- Cu3NbO4 [I23]: ML-r²SCAN+U estimated band gap Eg 1.52 eV